Q: What does ML-r²SCAN+rVV10 with HSE06 band edges give for monolayer SnS2 on a V (110) electrode (remark: this method failed a lab check)?
A: The electron barrier is 1.04 eV.

Q: What does ML-r²SCAN with HSE06 band edges give for a Co contact on Si (111) (remark: this method failed a lab check)?
A: The electron barrier is 0.60 eV.